Neural-network predictions for possibly hypothetical materials (not simulated directly).

Compound  Symmetry  Functional  Shear modulus [GPa]
C8H4N8Au2  C2/c  ML-r2SCAN+rVV10  7.1
cubic C₆Rh₁₆P₇  Fm-3m  ML-r2SCAN meta-GGA  90